tetragonal Nb4Sc7Mg5O17 (P4/mmm)
functional: ML-r²SCAN
remark: without LO-TO splitting
highest optical phonon frequency at Γ: 662 cm-1